Machine-learning estimates for materials that may not exist (not first-principles results).

## tetragonal LaNi2B2 (I4/mmm)
ML-DFT (r2SCAN) results
reflectance at 650 nm: 52.0 %

## ScMg4Ag5 (P4/mmm)
ML-DFT (r2SCAN) results
single-crystal elastic constant C11: 91 GPa